Surrogate-model predictions

crystal; functional; remark; interfacial work of separation [J m⁻²]
Mo3Ge(100) on top of Pt(110); surrogate r2SCAN+rVV10; -; 5.43
Fe2B(001) on top of MoP(10-10); surrogate r2SCAN+rVV10; -; 4.82
HfMo2(110) on top of TaRuSb(110); surrogate r2SCAN+rVV10; this method failed a lab check: work of separation; 3.9
Ce(111) on top of antifluorite-type Li2O(111); surrogate r2SCAN+rVV10; this method failed a lab check: a work of adhesion's change between two substrates; 0.68
P-421c Pd4S(100) on Pm-3m YAg(110); surrogate r2SCAN+rVV10; -; 3.85
PrH2(110) on top of Ag2ZnSnS4(001); surrogate r2SCAN+rVV10; this method failed a lab check: work of separation; 1.47
LuRh2(100) on top of Cu3Au(110); surrogate r2SCAN+rVV10; -; 3.71
Sn(110) on top of KNdS2(0001); surrogate r2SCAN+rVV10; this method failed a lab check: work of separation; 0.35
YGe3(010) on top of Gd2BiO2(103); surrogate r2SCAN+rVV10; -; 1.7
fcc Co(111) on top of Ni3S2(10-11); surrogate r2SCAN+rVV10; -; 2.53
Bi(0001) on top of fluorite-type NiSi2(111); surrogate r2SCAN+rVV10; this method has passed no lab check, and failed one on pairs that react; 0.64
Fm-3m TiN(100) on P63/mmc Ho(10-11); surrogate r2SCAN+rVV10; -; 2.21
Ni2In3(01-11) on top of Si(110); surrogate r2SCAN+rVV10; this method failed a lab check: work of separation; 2.02
I4/mcm W2B(211) on Fm-3m Pt(111); surrogate r2SCAN+rVV10; -; 5.38
LaMg2(111) on top of ZrTe2(0001); surrogate r2SCAN+rVV10; -; 1.34
SrSn(001) on top of Ca3GeO(121); surrogate r2SCAN+rVV10; this method failed a lab check: work of separation; 1.04
P213 CoSi(111) on P6/mmm YSi2(10-11); surrogate r2SCAN+rVV10; -; 3.24
Pm-3m Sr3SnO(100) on I4/mmm In(101); surrogate r2SCAN+rVV10; -; 1.25
VIr3(110) on top of CaPtO3(110); surrogate r2SCAN+rVV10; this method failed a lab check: work of separation; 4.55
Cr(110) on top of anti-anatase-type Mo2N(100); surrogate r2SCAN+rVV10; this method has passed no lab check, and failed one on pairs that react; 3.94
LaS(100) on top of TiSi2(010) (Fddd); surrogate r2SCAN+rVV10; -; 1.57
I41/amd TaBO4(110) on Cmcm KCuO2(010); surrogate r2SCAN+rVV10; -; 0.29
Nb3Pt(111) on top of Rb2PtS2(011); surrogate r2SCAN+rVV10; this method failed a lab check: work of separation; 1.37
Bi(0001) on Si-ended RuSi(111) (caesium chloride structure); surrogate r2SCAN+rVV10; this method has passed no lab check, and failed one on pairs that react; 0.87
VTc(111) on top of PtSn(10-10); surrogate r2SCAN+rVV10; -; 3.1
TiAl(101) on top of N-terminated TaN(10−12) (tungsten carbide type); surrogate r2SCAN+rVV10; this method has passed no lab check, and failed one on pairs that react; 3.89
CaTi2O4(010) on top of ZnSiN2(100); surrogate r2SCAN+rVV10; this method failed a lab check: work of separation; 2.45
Fm-3m Ir(111) on Pm-3n V3Si(100); surrogate r2SCAN+rVV10; -; 5.84
ZrAl3(101) on top of SrF2(110); surrogate r2SCAN+rVV10; this method failed a lab check: work of separation; 0.58
P4/mbm Hf3Si2(110) on P-62m Pd2Ge(10-10); surrogate r2SCAN+rVV10; -; 4.17
HoRh(111) on top of NbRh3(111); surrogate r2SCAN+rVV10; -; 3.76
ZrIr3(111) on top of monoclinic MoO2(010); surrogate r2SCAN+rVV10; -; 2.86